Estimated by a model fitted to DFT

At the ML-estimated r2SCAN+rVV10 level, palladium(111)/zinc aluminate (001) (remark: this method failed a lab check: a work of adhesion's change between two substrates) shows a work of separation of 1.14 J/m².
At the ML-estimated r2SCAN+rVV10 level, hexagonal tungsten diselenide (0001) with an orthorhombic lanthanum scandate (001) overlayer shows a work of separation of 0.43 J/m².
According to ML-estimated r2SCAN+rVV10, R-3c LaCuO3(01-12) on Fm-3m Al(111) has a work of separation of 6.9 J/m².
According to ML-estimated r2SCAN+rVV10, Pnnm FeAs2(010) on P4/mbm KAlF4(102) has a work of separation of 0.3 J/m².
At the ML-estimated r2SCAN+rVV10 level, monoclinic niobium triselenide (10-1) with a tungsten(110) [Im-3m] overlayer shows a work of separation of 1.95 J/m².
According to ML-estimated r2SCAN+rVV10, hexagonal Ti2GaC(0001) with a cubic VIr3(100) overlayer has a work of separation of 6.36 J/m².
According to ML-estimated r2SCAN+rVV10, cubic ErMg(110) with a cubic Sc3InN(110) overlayer has a work of separation of 2.09 J/m².
At the ML-estimated r2SCAN+rVV10 level, Pm-3n Nb3Sn(110) on P4/nmm ZrS(001) shows a work of separation of 2.24 J/m².
According to ML-estimated r2SCAN+rVV10, iridium(111)/nickel disilicide (110) (remark: this method has passed no lab check, and failed one on pairs that react) has a work of separation of 4.28 J/m².
According to ML-estimated r2SCAN+rVV10, monoclinic Pd7Se2(001) with a hexagonal Hf5Si3(10-10) overlayer has a work of separation of 4.28 J/m².
According to ML-estimated r2SCAN+rVV10, cubic potassium bromide (110) with an orthorhombic Nb2B3(010) overlayer (remark: this method failed a lab check: work of separation) has a work of separation of 0.53 J/m².
At the ML-estimated r2SCAN+rVV10 level, monoclinic CuAl(10-1) with a cubic cobalt(110) overlayer shows a work of separation of 3.81 J/m².
At the ML-estimated r2SCAN+rVV10 level, Fdd2 Sr3As4(110) on Pna21 ZnCl2(100) shows a work of separation of 0.96 J/m².
According to ML-estimated r2SCAN+rVV10, monoclinic Pd5B2(100) with a cubic palladium(111) overlayer has a work of separation of 3.72 J/m².
At the ML-estimated r2SCAN+rVV10 level, I4/mmm MoSi2(001) on P42/m PdS(101) (remark: this method failed a lab check: work of separation) shows a work of separation of 2.07 J/m².
At the ML-estimated r2SCAN+rVV10 level, Cr(110) on LaPO4(010) (monazite structure) (remark: this method failed a lab check: a work of adhesion's change between two substrates) shows a work of separation of 0.84 J/m².
According to ML-estimated r2SCAN+rVV10, hexagonal magnesium(0001) with a hexagonal dysprosium(10-11) overlayer has a work of separation of 1.67 J/m².
At the ML-estimated r2SCAN+rVV10 level, cubic lithium iodide (110) with a cubic germanium telluride (110) overlayer shows a work of separation of 0.49 J/m².
At the ML-estimated r2SCAN+rVV10 level, orthorhombic disilicon dinitride oxide (100) with a rhombohedral AgScO2(0001) overlayer shows a work of separation of 1.41 J/m².
According to ML-estimated r2SCAN+rVV10, orthorhombic hafnium disilicide (010) with a tetragonal NbIr(101) overlayer has a work of separation of 4.25 J/m².
According to ML-estimated r2SCAN+rVV10, tetragonal silver zinc tin sulfide (001) with an orthorhombic Ru5Si3(010) overlayer (remark: this method failed a lab check: work of separation) has a work of separation of 1.54 J/m².
According to ML-estimated r2SCAN+rVV10, tetragonal indium(001) with a titanium disilicide (021) [Cmcm] overlayer has a work of separation of 1.42 J/m².
At the ML-estimated r2SCAN+rVV10 level, Pnma Ni2Si(100) on Fm-3m Ca(110) shows a work of separation of 2.72 J/m².
At the ML-estimated r2SCAN+rVV10 level, cubic VTc(110) with a cubic Pd3Sn(110) overlayer shows a work of separation of 3.72 J/m².